In2CuW2O8 (P-1, #2) by ML-r²SCAN and HSE06 => static relative permittivity 21.7
Mg3Ti2O7 (Cmc21) by ML-r²SCANh => static relative permittivity 49.4